Surrogate-model predictions for known or invented materials:

Task: estimate the ML-r2SCAN+U and HSE06 result for monoclinic NaCa3TaO6 (P21/m, #11).
Answer: total infrared intensity 8828 km/mol

Q: What does ML-PBEsol+U give for cubic Ga2Mn2O7 (Fd-3m, #227)?
A: The total infrared intensity is 11136 km/mol.

Q: What does ML-r2SCAN give for monoclinic Ba4Ta2O9 (P21, #4)?
A: The total infrared intensity is 13563 km/mol.

Q: What does ML-r2SCAN give for cubic Pt3Sn2Ge3P6 (I-43m, #217)?
A: The total infrared intensity is 3968 km/mol.

Task: estimate the ML-r2SCAN result for monoclinic LiPO3 (P21/c, #14).
Answer: total infrared intensity 3495 km/mol

Task: estimate the ML-r2SCAN+rVV10 and r2SCAN result for orthorhombic K2GeP2 (Ibam, #72).
Answer: total infrared intensity 1481 km/mol

Task: estimate the ML-r2SCAN result for monoclinic BaSn5O11 (Cm, #8).
Answer: total infrared intensity 11758 km/mol

Q: What does ML-r2SCAN give for triclinic C9H9ClN4O (P-1, #2)?
A: The total infrared intensity is 6735 km/mol.